Surrogate-model predictions

Compound	System	Theory	Energy lowering upon pairing, Si_O(+4) + H_i(+1) → Si_O–H_i(+5) [eV]
monoclinic HfO2	Si_O-H_i complex	estimated HSE06	-0.24